Output of a DFT surrogate:

Q: What does ML-r2SCAN give for Mg5Si3O11 [P-1] (at 300 K)?
A: The isotopically pure lattice thermal conductivity is 6.0 W/(m K).

Q: What does ML-r2SCAN+rVV10 give for tetragonal Ag1 Al1 Se4 Si1 [I-4, No. 82]?
A: The mean lattice thermal conductivity with one isotope of each element at 300 K by the Boltzmann equation in r2SCAN is 2.13 W/(m K).

Q: What does ML-r2SCAN+U give for BaHoFe4O7 [P1] (at 300 K)?
A: The isotopically pure lattice thermal conductivity is 1.82 W/(m K).

Task: estimate the ML-r2SCAN result for tetragonal Ge1 Te2 [I-42d, No. 122] (temperature: 300).
Answer: mean lattice thermal conductivity with one isotope of each element at 300 K by the Boltzmann equation in r2SCAN 1.27 W/(m K)

Task: estimate the ML-r2SCAN+U result for monoclinic Mg2 O6 Ta1 Y1 [Pc, No. 7] (at 300 K).
Answer: isotopically pure lattice thermal conductivity 3.17 W/(m K)

Q: What does ML-r2SCAN give for triclinic Ge1 N1 O3 P1 [P1, No. 1]?
A: The mean lattice thermal conductivity with one isotope of each element at 300 K by the Boltzmann equation in r2SCAN is 14.3 W/(m K).

Task: estimate the ML-r2SCAN+rVV10 result for rhombohedral ordered ZnTe₀.₂S₀.₈ [R3m, No. 160] (at 300 K).
Answer: isotopically pure lattice thermal conductivity 12.8 W/(m K)

Q: What does ML-r2SCAN give for orthorhombic Ca6 Ge1 O8 [Pbca, No. 61] (at 300 K)?
A: The isotopically pure lattice thermal conductivity is 5.3 W/(m K).